CdZn3VNa3O8 in P-3m1 | ML-DFT (r2SCAN) | modulus of rigidity 35 GPa
Zn3Cu2Ni2Ge in Pn-3m | ML-DFT (r2SCAN) | modulus of rigidity 40 GPa
MnMo3Nb4 in P4/mmm | ML-DFT (r2SCAN) | modulus of rigidity 71 GPa
In2CaSr2P4 in C2/m | ML-r2SCAN+rVV10 | modulus of rigidity 28 GPa
Ni2RhTa in Pmmn | ML-DFT (r2SCAN) | modulus of rigidity 92 GPa
PdPt2Co2 in P4/mbm | ML-DFT (r2SCAN) | modulus of rigidity 81 GPa
Ca3In2O in Cmcm | ML-DFT (r2SCAN) | modulus of rigidity 27 GPa
MoV3N4 in P-6m2 | ML-DFT (r2SCAN) | modulus of rigidity 249 GPa
PtDyP in P63mc | ML-DFT (r2SCAN) | modulus of rigidity 55 GPa
GaHf4C2 in R-3m | ML-DFT (r2SCAN) | modulus of rigidity 92 GPa
ClS3Sc4Ge4F27 in P1 | ML-r2SCAN+rVV10 | modulus of rigidity 16 GPa
Ga(OH)Br2·5H2O in P-1 | ML-r2SCAN+rVV10 | modulus of rigidity 9 GPa